Surrogate-model predictions

Q: What does ML-estimated r²SCAN+rVV10 give for cubic PbTe(110) with a cubic Ag2MoO4(110) overlayer?
A: The interface separation energy is 0.9 J/m^2.

Task: estimate the ML-estimated r²SCAN+rVV10 result for tetragonal TaTe4(110) with a cubic TiW(100) [bcc (100)] overlayer.
Answer: interface separation energy 2.4 J/m^2